Task: estimate the ML-hybrid DFT (HSE06) result for YLu(AsO4)2 (I-4m2).
Answer: electronic permittivity 3.26

Q: What does ML-DFT (r2SCAN) give for BaAlPO (P63mc)?
A: The electronic permittivity is 5.64.

Task: estimate the ML-hybrid DFT (HSE06) result for LaAgHfS4 (Imma, orthorhombic).
Answer: electronic permittivity 6.28

Q: What does ML-hybrid DFT (HSE06) give for SrCaHf2Ta4O12 (Pmm2)?
A: The electronic permittivity is 6.61.

Q: What does ML-DFT (r2SCAN) give for GaHfF7 (Cmme, orthorhombic)?
A: The electronic permittivity is 2.29.

Task: estimate the ML-hybrid DFT (HSE06) result for Be3W2O9 (R-3m, rhombohedral).
Answer: electronic permittivity 3.04

Q: What does ML-DFT (r2SCAN) give for ScAl2CON (P6_3mc, hexagonal)?
A: The electronic permittivity is 6.21.

Q: What does ML-r2SCAN+U and HSE06 give for Nb2Mo2O11 (P-1, triclinic)?
A: The electronic permittivity is 4.84.

Task: estimate the ML-DFT (r2SCAN) result for Mg2ZnS3 (Cc, monoclinic).
Answer: electronic permittivity by r2SCAN 4.26

Q: What does ML-hybrid DFT (HSE06) give for Cs2Ba3Ag2Sb2S10 (C2/m, monoclinic)?
A: The electronic permittivity is 5.04.

Task: estimate the ML-hybrid DFT (HSE06) result for Ra2Cu2TeSeF2 (P4mm, tetragonal).
Answer: electronic permittivity 5.28

Q: What does ML-DFT (r2SCAN) give for PbAlO(BO3) (Pnma)?
A: The electronic permittivity is 3.93.

Task: estimate the ML-hybrid DFT (HSE06) result for K4LuZr2W3N11 (I-4, tetragonal).
Answer: electronic permittivity 5.08

Task: estimate the ML-DFT (r2SCAN) result for keutschite (AgCu2AsS4).
Answer: electronic permittivity by r2SCAN 11.9

Q: What does ML-HSEsol give for Y15Hf2Co2N21 (R-3, rhombohedral)?
A: The electronic permittivity is 8.8.

Task: estimate the ML-hybrid DFT (HSE06) result for CLuO2 (Pna2_1, orthorhombic).
Answer: electronic permittivity 3.86

Task: estimate the ML-r2SCAN and r2SCAN+rVV10 result for ZrSe3 (Cmcm).
Answer: electronic permittivity 9.4

Task: estimate the ML-hybrid DFT (HSE06) result for Na4Tl2Fe5BiO14 (Pm).
Answer: electronic permittivity 5.08

Q: What does ML-HSE06+D3 give for Be3Te5 (P4_2/nnm, tetragonal)?
A: The electronic permittivity is 8.5.

Q: What does ML-hybrid DFT (HSE06) give for Ca3CdC2O10 (R3m)?
A: The electronic permittivity is 2.67.

Task: estimate the ML-DFT (r2SCAN) result for Ba4TlCu2H8ICl6 (Ama2, orthorhombic).
Answer: electronic permittivity 3.75

Q: What does ML-hybrid DFT (HSE06) give for Sm3AgTiS7 (P6_3/mmc, hexagonal)?
A: The electronic permittivity is 7.55.

Q: What does ML-DFT (r2SCAN) give for Sc6TeSO10 (R-3, rhombohedral)?
A: The electronic permittivity is 5.13.

Task: estimate the ML-hybrid DFT (HSE06) result for SrRuO4 (I41/amd).
Answer: electronic permittivity 3.32

Q: What does ML-DFT (r2SCAN) give for Ra2PaAmO6 (Fm-3m)?
A: The electronic permittivity is 4.63.

Q: What does ML-hybrid DFT (HSE06) give for zinc ferrite (Cmcm, orthorhombic)?
A: The electronic permittivity is 5.64.

Q: What does ML-r2SCAN+U and HSE06 give for Ra6Th2Mg7V4O25 (Cmc21)?
A: The electronic permittivity is 3.98.

Task: estimate the ML-r2SCAN and r2SCAN+rVV10 result for Sb2TeS2 (P-3m1).
Answer: electronic permittivity 20.0

Q: What does ML-DFT (r2SCAN) give for MgGa2SnN4 (Pmn2_1, orthorhombic)?
A: The electronic permittivity by r2SCAN is 5.56.

Task: estimate the ML-DFT (r2SCAN) result for Tb(SO4)(OH) (P2_1/c, monoclinic).
Answer: electronic permittivity by r2SCAN 3.01

Task: estimate the ML-HSE06, on the structure from r2SCAN+U result for LaFe3O6 (Pna2_1, orthorhombic).
Answer: electronic permittivity 4.88

Task: estimate the ML-DFT (r2SCAN) result for KSbSeS (P4mm).
Answer: electronic permittivity 9.3